{"formula": "Pt1 Zn2", "sg": "I4/mmm, no. 139", "case": "(114) surface plane", "xc": "ML-RPBE", "RPBE-calculated hydrogen adsorption energy ΔE_H* [eV]": -0.10}
{"formula": "Ba1 Ni2", "sg": "Immm, no. 71", "case": "(105) surface plane", "xc": "ML-RPBE", "RPBE-calculated nitrogen adsorption energy ΔE_N* [eV]": -0.45}
{"formula": "In1 Lu1", "sg": "Pm-3m, no. 221", "case": "(110) surface plane", "xc": "ML-r2SCAN", "adsorption energy E_ads of F at the r2SCAN level [eV]": -2.87}
{"formula": "Cu1 Pt3", "sg": "I4/mmm, no. 139", "case": "(103) surface plane", "xc": "an ML model of the study of adsorption in HSE06+D4 (starting from r²SCAN's structures)", "HSE06-D4 adsorption energy of CO [eV]": -2.26}
{"formula": "In1 Na1 S4 Zn2", "sg": "P-42m, no. 111", "case": "(001) surface plane", "xc": "an ML model of the study of adsorption in HSE06 (starting from r²SCAN's structures)", "ΔE_ads(CO) at the HSE06 level [eV]": -0.20}
{"formula": "Mn1 Rh3 Sb4", "sg": "P63/mmc, no. 194", "case": "(10-13) surface plane", "xc": "an ML model of the study of adsorption in HSE06 (starting from r²SCAN's structures)", "ΔE_ads(CO) at the HSE06 level [eV]": -1.39}
{"formula": "Nd2Sb", "sg": "I4/mmm", "case": "(001) surface", "xc": "ML-RPBE", "RPBE-calculated carbon adsorption energy ΔE_C* [eV]": 3.06}
{"formula": "Ir2 O7 Sc2", "sg": "Fd-3m, no. 227", "case": "(111) surface plane", "xc": "ML-r2SCAN", "adsorption energy E_ads of O at the r2SCAN level [eV]": 0.76}